crystal	theory	interface dipole Δ [eV]
orthorhombic SrSn(001)/tetragonal CaZnF₄(112) interface	ML-r2SCAN+rVV10	-0.44
tetragonal ZrS(001)/cubic Li₃Sb(100) interface, lattice match 3	ML-r2SCAN+rVV10	0.74
rhombohedral CaCN₂(112̄0)/tetragonal AgInS₂(101) interface	ML-r2SCAN+rVV10	-1.94
orthorhombic RuSb₂(010)/cubic IrP₃(110) interface	ML-r2SCAN+rVV10	0.20
cubic Co₂FeAl(100)/orthorhombic SrCl₂(010) interface	ML-r2SCAN+rVV10	0.01
cubic PrMg(100)/orthorhombic RuAs₂(101) interface	ML-r2SCAN+rVV10	-2.29
P4/nmm BaHfN2(001) on R3m BaTiO3(11-20)	ML-r2SCAN+rVV10	-1.45
monoclinic BiO₂(100)/cubic HgF₂(100) interface	ML-r2SCAN+rVV10	-2.03